ML-r²SCAN+rVV10 predicts that BaRhSi [P4/nmm] has a universal anisotropy factor AU of 5.7.
ML-r2SCAN meta-GGA gives B₅RhPt₄ [P4/mmm] a universal anisotropy factor AU of 1.11.
ML-r²SCAN+rVV10 predicts that C₃H₁₈BrLaNO₁₃P₃ [Cc] has a universal anisotropy factor AU of 0.78.
ML-r²SCAN+rVV10 predicts that ordered Y₂AsTe₀.₅S₀.₅ [P2/m] has a universal anisotropy factor AU of 0.84.
ML-r2SCAN meta-GGA predicts that La₂Ag₃ [I4/mmm] has a universal anisotropy factor AU of 0.74.
ML-r2SCAN meta-GGA predicts that Ba₃Ir₂Ge₄ [C2/m] has a universal anisotropy factor AU of 1.04.
ML-r2SCAN meta-GGA predicts that Ca3IrO5 [Amm2] has a universal anisotropy factor AU of 1.25.
ML-r2SCAN meta-GGA predicts that Sc₅FeSb₂ [I4/mcm] has a universal anisotropy factor AU of 0.42.
ML-r2SCAN meta-GGA gives Ba₃₀Lu₂In₃Pd₂Au₃ [P-3] a universal anisotropy factor AU of 0.38.
ML-r2SCAN meta-GGA gives Si₆TlTe₂ [P-62m] a universal anisotropy factor AU of 3.5.
ML-r2SCAN meta-GGA predicts that Ti₁₀Ge₆C [P-31m] has a universal anisotropy factor AU of 0.079.
ML-r2SCAN meta-GGA gives Y₂MgIr₃Ga₄ [P-4m2] a universal anisotropy factor AU of 1.56.
ML-r²SCAN+rVV10 gives Ba₂CuBi [R3m] a universal anisotropy factor AU of 1.95.
ML-r2SCAN meta-GGA predicts that V3O4 [P63/m] has a universal anisotropy factor AU of 0.56.
ML-r2SCAN meta-GGA predicts that Hf4In2FeCoRh8 [I4/m] has a universal anisotropy factor AU of 0.59.
ML-r2SCAN meta-GGA predicts that AgRhPd₂ [P4/mmm] has a universal anisotropy factor AU of 0.88.